Provenance: each value below was estimated by a machine-learned model emulating the named method, and none was calculated or measured. Some random noise has been added.

According to ML-estimated r2SCAN, the dopant segregation energy (best interface site relative to the semiconductor interior, negative if the interface is preferred) for interstitial Au at the interface of Mo3Ga on Si(110) (remark: an idealized interface) equals -2.6 eV.
If ML-estimated r2SCAN is used for Al at an interstitial site located at the Si(001)/Sc3Si5 boundary (remark: an idealized interface), the resulting segregation energy (dopant energy at the best interface site minus that inside the semiconductor) is -0.93 eV.
Note that the ML-estimated r2SCAN segregation energy (negative when the best interface site is more stable than a site inside the semiconductor) for Te on the Ge sublattice at the interface that Ge(111) forms with Bi (remark: an idealized interface) is -1.33 eV.
In ML-estimated r2SCAN, the best-site segregation energy (interface minus semiconductor interior) associated with one N atom in an interstitial position in the interfacial region of Zr5Si3 (Mn5Si3 type)/Si(111) (remark: an idealized interface) is -3.00 eV.
What does ML-estimated r2SCAN give for the segregation energy (final minus initial energy as the dopant leaves the semiconductor interior for the best interface site) of the Zr5Ge3/SiGe(110) heterointerface hosting interstitial vanadium (remark: an idealized interface)? about -2.0 eV.
Here the dopant segregation energy (best interface site relative to the semiconductor interior, negative if the interface is preferred) for the Se-on-Si substitution sitting between the TiNi2Ga (relaxed from COD 1522461) film and the Si(001) surface (remark: an idealized interface) is given by ML-estimated r2SCAN as -2.4 eV.
When the Yb/Si(110) interface with Mg occupying one Si site (remark: an idealized interface) is treated with ML-estimated r2SCAN, the interface segregation energy (referenced to the dopant inside the semiconductor, negative if the best interface site attracts it) is -2.9 eV.
Method: ML-estimated r2SCAN; property: interfacial segregation energy (energy at the preferred interface site, taking the semiconductor interior as zero); structure: an extra vanadium atom between lattice sites at the interface between VN (rock salt) and Si(001) (remark: an idealized interface); value: about -1.5 eV.
System: the TiGe2 (C54)/SiGe(001) heterointerface hosting As substituting for Si (remark: an idealized interface); functional: ML-estimated r2SCAN; interfacial segregation energy (energy at the preferred interface site, taking the semiconductor interior as zero): -0.8 eV.
This section concerns a single Sn atom replacing Ge in the interfacial region of HfSn/Ge(001) (remark: an idealized interface), whose segregation energy per atom (most stable interface position minus a position inside the semiconductor) in ML-estimated r2SCAN is -0.2 eV.
According to ML-estimated r2SCAN, the energy of segregation (dopant at the optimal interface site minus dopant in the semiconductor) for an interstitial Pd atom at the interface of Ge(001) with an overlayer of WSi2 (remark: an idealized interface) equals -1.9 eV.
